Surrogate-model predictions

Task: estimate the surrogate r2SCAN+rVV10 result for I-42d MgGeAs2(110) on P63/mmc MoS2(0001).
Answer: work per unit area to separate the interface into two free surfaces 0.24 J/m²

Q: What does surrogate r2SCAN+rVV10 give for Cu2CdGeSe4(001) [I-42m] covered by W2B(001) [I4/mcm] (remark: this method failed a lab check: work of separation)?
A: The work per unit area to separate the interface into two free surfaces is 3.1 J/m².

Q: What does surrogate r2SCAN+rVV10 give for Na(110) [Im-3m] covered by NiMnSb(110) [F-43m]?
A: The work per unit area to separate the interface into two free surfaces is 1.22 J/m².

Q: What does surrogate r2SCAN+rVV10 give for Mg3Sb2(0001) [P-3m1] covered by CaHBr(001) [P4/nmm]?
A: The work per unit area to separate the interface into two free surfaces is 0.25 J/m².

Q: What does surrogate r2SCAN+rVV10 give for P63/mmc AlTi4N3(0001) on I-42d SiO2(110) (remark: this method failed a lab check: work of separation)?
A: The work per unit area to separate the interface into two free surfaces is 2.88 J/m².

Q: What does surrogate r2SCAN+rVV10 give for Al5C3N(0001) [P6_3/mmc] covered by Te(10-10) [P3_121]?
A: The work per unit area to separate the interface into two free surfaces is 0.43 J/m².

Q: What does surrogate r2SCAN+rVV10 give for Fm-3m Al(100) on Pm-3m TbHg(111)?
A: The work per unit area to separate the interface into two free surfaces is 2.16 J/m².

Task: estimate the surrogate r2SCAN+rVV10 result for PdHg(101) [P4/mmm] covered by SrSn(010) [Cmcm].
Answer: work per unit area to separate the interface into two free surfaces 1.32 J/m²